compound  functional  remark  E_c − E_F at the interface [eV]
PdTe2(0001)/Ca2Al2O5(010) stack  ML-r2SCAN+rVV10 with HSE06 band edges  this method failed a lab check  2.78
Pd3Sn(111)/K2Te(111) stack  ML-r2SCAN+rVV10 with HSE06 band edges  this method failed a lab check  0.73
Pnma Co2Si(100) on P-3m1 Ho2O2Se(0001)  ML-r2SCAN+rVV10 with HSE06 band edges  this method failed a lab check; 4f levels left out  1.56
RuB2(110)/InGaP2(112) [zincblende (110)] stack  ML-r2SCAN+rVV10 with HSE06 band edges  this method failed a lab check  0.63